Properties predicted by machine learning for known or invented materials (not calculations)

1. lithium aluminum disulfide (P-4m2, no. 115), sulfur vacancy, in the growth regime where the defect forms most readily: ML-r2SCAN+rVV10 with HSE06 band edges (remark: further charges may be stable) formation energy at the VBM for charge state +2 -2.13 eV
2. BaLaCaTaO6 (F-43m, no. 216): ML-r2SCAN shifted to the HSE06 gap estimated absorption threshold measured from the band-gap energy 0.279 eV
3. CoNi2N8 (C2/m, no. 12): ML-DFT-r2SCAN energy of formation including the spin-orbit interaction 0.16 eV atom⁻¹
4. NBr4CBr2NS2 (Pca21): ML-r2SCAN+rVV10 c-axis hole mass m_h,c 6.8 mₑ
5. K12ZnI2O15 (C2/m, no. 12): ML-DFT-r2SCAN cohesive energy per atom 3.20 eV atom⁻¹
6. Pb8Ga15AlO40 (Cm, no. 8): ML-DFT-r2SCAN cohesive energy per atom 4.52 eV atom⁻¹
7. Ir(001) on Al-ended Nb2AlC(0001) (211 MAX structure): ML-r2SCAN+rVV10 (remark: this method failed a lab check) Young's contact angle 51 degrees
8. NiS2O6F2 (P-3, no. 147): ML-r2SCAN+rVV10 lattice vibrational free energy at 100 K 91.7 meV/atom
9. Pd14SnIn (P4/mmm, no. 123): ML-DFT-r2SCAN bandgap calculated with spin–orbit coupling (SOC) 0.00 eV
10. ZnO(10-10) (P63mc)/MgAl2O4(100) (Fd-3m) interface: ML-r2SCAN+rVV10 interfacial dipole -1.09 eV
11. AsSeI (Pnma, no. 62), T = 300 K: ML-r2SCAN+rVV10 C_V/V 1.36 MJ/(m³ K)
12. Sr4Pd3 (R-3m, no. 166): ML-DFT-r2SCAN interband contribution to ε_2 at 3 eV 6.28
13. PdGaAuZn (P4mm, no. 99): ML-DFT-r2SCAN C13 135 GPa
14. Na3CeY2S6 (C2/m, no. 12): ML-r2SCAN+rVV10 lattice vibrational free energy at 200 K 13.4 meV/atom
15. Ca2AlInAu22 (P-4m2, no. 115): ML-DFT-r2SCAN optical reflectivity R at 633 nm 74.2 %
16. Hf4AlTaN2 (P-6m2, no. 187): ML-DFT-r2SCAN interband contribution to ε_2 at 1.5 eV 24.3
17. NiPt2Ge4 (C2/m, no. 12): ML-DFT-r2SCAN longitudinal acoustic velocity 4.48 km/s
18. Sr10Ga3Rh9O28 (P3m1, no. 156): ML-DFT-r2SCAN estimated E_g^dir 1.11 eV
19. SrLaBi (I4/mmm, no. 139): ML-r2SCAN+rVV10 σ_abs/V for a small spherical nanoparticle in water at λ = 400–700 nm 11.7 μm²/μm³
20. LiMgGaSe3 (Cm, no. 8): ML-r2SCAN+rVV10 and r2SCAN max. coupling kt² 0.98 %
21. Sr4Ti4O11 (Amm2), neutral O vacancy: ML-DFT-r2SCAN M_tot(with vacancy) − M_tot(pristine) 0.033 Bohr magnetons
22. VNZn2 (P21/m, no. 11): ML-DFT-r2SCAN cohesive energy per atom 3.63 eV atom⁻¹
23. Ta3HB2 (P63/mmc): ML-DFT-r2SCAN interband contribution to ε_2 at 1.25 eV 28.7
24. Zr6CrAs2 (P-62m): ML-DFT-r2SCAN optical reflectivity R at 633 nm 57.5 %